Approximate values from a learned model for materials that may not exist (not calculations):

Task: estimate the ML-r2SCAN result for Ba3CdO9Tc2 [P-3m1].
Answer: heat of formation -2.3 eV/atom